The accepted ML-estimated forbidden gap of PbAg2BaS4 is 1.6 eV.
The accepted ML-estimated thermal conductivity κ of TiC0.21N0.79 is 19.4 W/mK.
The accepted ML-estimated low-frequency dielectric constant of Ba2CaC4B2O14 is 6.4.
The accepted ML-estimated Debye temperature of Yb2AlPd is 210 K.
The accepted ML-estimated forbidden gap of Ge3P3Pb3ClO16 is 4.3 eV.
The accepted ML-estimated forbidden gap of Pd2HgS3 (P-3m1, #164) is 1.6 eV.
The accepted ML-estimated Debye temperature of CaGe2(YO4)2 [Pnma] is 500 K.
The accepted ML-estimated lattice parameter a of Ia-3 Dy2S0.1O2.9 is 11.15 Å.